Crystal, Space group, Case, Theory, Remark, Result
Ag4Ga2AlRb2B3S12, "Cm, monoclinic", "neutral V_Ag, at the Ag-rich extreme", ML-r2SCAN meta-GGA, -, energy of formation 0.80 eV
LiSO4·5H2O, "P-1, triclinic", -, ML-r²SCAN+rVV10, -, bulk modulus B0 29.8 GPa
Au3Sn10Ga6In8Mg6, "Amm2, orthorhombic", -, ML-r2SCAN meta-GGA, -, predicted band gap 0.00 eV
thallium silver sulfide (TlAg47S24), "Amm2, orthorhombic", "neutral V_S, at the S-rich extreme", ML-r²SCAN+rVV10, -, energy of formation 1.42 eV
PON3F2, "P-1, triclinic", -, ML-r2SCAN meta-GGA, -, ε∞ (r2SCAN) 2.16
AgCuTe2Se2, "P2/c, monoclinic", -, ML-r2SCAN meta-GGA, -, predicted band gap 0.00 eV
B20H14N2, P-1, N vacancy, ML-HSE06 hybrid DFT, further charges may be stable, charge-state transition level (+/0) referenced to the VBM 1.55 eV
Hg0.6875Zn0.3125S0.6875Te0.3125/Hg0.0625Cd0.9375S0.25Se0.75 heterojunction (substrate: InAs(110)), -, -, ML-HSE06 + spin-orbit coupling, this method failed a lab check, Ev(Hg0.6875Zn0.3125S0.6875Te0.3125) - Ev(Hg0.0625Cd0.9375S0.25Se0.75) 0.55 eV